Approximate values: calculated results with some random noise added.

Estimated metastable acceptor level (0/1-) above Ev for an indium atom occupying a hafnium lattice site next to an interstitial lithium atom in monoclinic HfO2 (P2_1/c, #14) (approximate HSE06): about 5.46 eV.
Result for a fluorine atom occupying a nitrogen lattice site next to a silicon atom occupying a gallium lattice site in α-GaN, approximate r2SCAN level, metastable double donor level (2+/1+) above Ev: 1.21 eV.
Our approximate r2SCAN estimate of the metastable triple donor level (3+/2+) above Ev for a carbon atom occupying an oxygen lattice site next to a niobium atom occupying a zirconium lattice site in monoclinic O2Zr (P2_1/c, #14) is about 2.18 eV.
With approximate HSE06, the metastable double acceptor level (1-/2-) above Ev for Mg on Al's site next to interstitial H in alpha-Al2O3 (R-3c) is 6.24 eV.
Method: approximate HSE06; property: metastable triple donor level (3+/2+) above Ev; structure: a nitrogen atom occupying an oxygen lattice site next to a silicon atom occupying a germanium lattice site in tetragonal GeO2; value: 1.46 eV.
For the metastable donor level (1+/0) above Ev for a magnesium atom occupying an indium lattice site next to a nitrogen atom occupying an oxygen lattice site in c-In2O3, the approximate r2SCAN value is 1.3 eV.
For reference, the approximate HSE06 metastable transition level (5+/4+) above Ev for a nitrogen atom occupying an oxygen lattice site next to an interstitial lithium atom in baddeleyite-type HfO2 (remark: N_O–Li_i(+5) may not be converged) is 1.76 eV.
What does approximate HSE06 give for the metastable transition level (4+/3+) above Ev of Cl on O's site next to Ga on Zr's site in monoclinic ZrO2 (P21/c) (remark: the host may rearrange around Cl_O–Ga_Zr(+4))? 1.0 eV.
The short answer is that the approximate HSE06 metastable acceptor level (0/1-) above Ev for a vacancy of As next to a vacancy of Ga in CuAu-I ordered InGaAs2 (P-4m2, an ordered alloy) is about 0.86 eV.
System: an interstitial hydrogen atom next to an interstitial hydrogen atom in beta-N4Si3; functional: approximate r2SCAN; metastable double donor level (2+/1+) above Ev: 2.45 eV.
Our approximate r2SCAN estimate of the metastable transition level (3-/4-) above Ev for a vacant zirconium site in baddeleyite (O2Zr) (remark: v_Zr can rearrange into a lower defect) is 0.73 eV.
According to approximate r2SCAN, the metastable double acceptor level (1-/2-) above Ev for Ge on La's site next to N on O's site in hexagonal La2O3 (P-3m1) (remark: the host may rearrange around Ge_La–N_O(-2)) equals 2.58 eV.
The metastable acceptor level (0/1-) above Ev that approximate r2SCAN assigns to C on O's site next to Sc on Zr's site in monoclinic ZrO2 (P21/c) is 2.6 eV.
In approximate HSE06, the metastable transition level (5+/4+) above Ev associated with a carbon atom occupying an oxygen lattice site next to a tantalum atom occupying a hafnium lattice site in ordered Hf0.5Zr0.5O2 (Pc, #7, an ordered alloy) is 2.14 eV.
The entry for a hafnium atom occupying a silicon lattice site next to antisite silicon on the nitrogen sublattice in beta-N4Si3 (P6_3/m, #176) (remark: Hf_Si–Si_N(+3) may not be converged) records the approximate r2SCAN metastable triple donor level (3+/2+) above Ev as 1.20 eV.
